# Approximate values from a learned model for possibly hypothetical materials (not first-principles results)

Ca3Cu2Sb4 (C2/m) / ML-r²SCAN / plasma frequency 2.4 eV
B3 SrS, S vacancy hopping, ion charge: 2, path: the easiest / ML-HSE06 on a learned potential's paths / migration barrier 1.0 eV